Estimates for ideal, clean interfaces

ML-estimated r²SCAN+rVV10 predicts that the hexagonal MnSb(10$\bar{1}$0)/cubic SrS(100) interface (remark: this method failed a lab check: work of separation) has a work of separation (WoS) of 0.37 J m⁻².

ML-estimated r²SCAN+rVV10 predicts that P63/mmc Nb4AlC3(0001) on P63/mmc Dy(0001) has a work of separation (WoS) of 3.25 J m⁻².

ML-estimated r²SCAN+rVV10 gives the trigonal Cs$_{2}$PtC$_{2}$(10$\bar{1}$0)/monoclinic AlGa$_{3}$N$_{4}$(010) [wurtzite (11-20)] interface a work of separation (WoS) of 0.52 J m⁻².

ML-estimated r²SCAN+rVV10 gives the WC-type ZrTe(10$\bar{1}$1)/hexagonal CdS(10$\bar{1}$0) interface (remark: this method failed a lab check: work of separation) a work of separation (WoS) of 1.51 J m⁻².

ML-estimated r²SCAN+rVV10 predicts that the tetragonal ZnCN$_{2}$(100)/orthorhombic InGaN$_{2}$(100) [wurtzite (11-20)] interface has a work of separation (WoS) of 0.65 J m⁻².

ML-estimated r²SCAN+rVV10 gives the orthorhombic RuP$_{2}$(010)/orthorhombic BaI$_{2}$(001) interface a work of separation (WoS) of 0.5 J m⁻².

ML-estimated r²SCAN+rVV10 predicts that Fm-3m VN(100) on I4/mmm Pt2Si(100) has a work of separation (WoS) of 1.82 J m⁻².

ML-estimated r²SCAN+rVV10 gives the hexagonal YB$_{2}$(10$\bar{1}$0)/cubic BAs(110) interface (remark: this method failed a lab check: work of separation) a work of separation (WoS) of 2.83 J m⁻².

ML-estimated r²SCAN+rVV10 gives the orthorhombic Co$_{2}$Si(100)/α2-Ti$_{3}$Al(10$\bar{1}$0) interface a work of separation (WoS) of 5.32 J m⁻².

ML-estimated r²SCAN+rVV10 predicts that the cubic TaC(100)/rhombohedral RbErS$_{2}$(10$\bar{1}$1) interface (remark: this method failed a lab check: work of separation) has a work of separation (WoS) of 0.58 J m⁻².

ML-estimated r²SCAN+rVV10 gives the cubic ZrRu(100)/β-W(100) interface a work of separation (WoS) of 5.7 J m⁻².

ML-estimated r²SCAN+rVV10 gives Fm-3m VH2(111) on P-3m1 ZrTe2(0001) a work of separation (WoS) of 0.55 J m⁻².

ML-estimated r²SCAN+rVV10 predicts that the tetragonal W$_{2}$B(001)/cubic RbF(100) interface (remark: this method failed a lab check: work of separation) has a work of separation (WoS) of 0.52 J m⁻².

ML-estimated r²SCAN+rVV10 gives P42/ncm AuBr(001) on R-3m NaTlO2(10-14) a work of separation (WoS) of 0.24 J m⁻².

ML-estimated r²SCAN+rVV10 gives the tetragonal Pd$_{4}$S(100)/cubic TbHg(110) interface a work of separation (WoS) of 3.46 J m⁻².

ML-estimated r²SCAN+rVV10 gives Ccce AuSn4(110) on Fm-3m K2SiF6(111) (remark: this method failed a lab check: work of separation) a work of separation (WoS) of 0.19 J m⁻².

ML-estimated r²SCAN+rVV10 predicts that the PuBr3-type DyCl$_{3}$(001)/cubic CdSe(110) interface has a work of separation (WoS) of 0.16 J m⁻².

ML-estimated r²SCAN+rVV10 gives Immm Nb3B4(001) on P-3m1 Pr2O3(0001) (remark: this method failed a lab check: work of separation) a work of separation (WoS) of 2.1 J m⁻².

ML-estimated r²SCAN+rVV10 predicts that the tetragonal NbP(001)/L12 VRh$_{3}$(100) interface has a work of separation (WoS) of 4.7 J m⁻².

ML-estimated r²SCAN+rVV10 gives the tetragonal Cu$_{2}$CdSnS$_{4}$(001)/orthorhombic Bi$_{2}$TeO$_{5}$(100) interface a work of separation (WoS) of 0.41 J m⁻².

ML-estimated r²SCAN+rVV10 predicts that the cubic Mo$_{3}$Si(100)/tetragonal Zr$_{3}$Ge(100) interface has a work of separation (WoS) of 4.11 J m⁻².

ML-estimated r²SCAN+rVV10 predicts that the cubic NbC(100)/fcc Pd(110) interface has a work of separation (WoS) of 2.97 J m⁻².

ML-estimated r²SCAN+rVV10 predicts that Mg-terminated KMgF$_{3}$(001) (cubic perovskite structure) covered by Ce(001) (remark: this method failed a lab check: a work of adhesion's change between two substrates) has an interfacial cleavage energy of 0.73 J m⁻².

ML-estimated r²SCAN+rVV10 gives the NaCl-type TbTe(100)/B2 PrMg(100) interface a work of separation (WoS) of 1.28 J m⁻².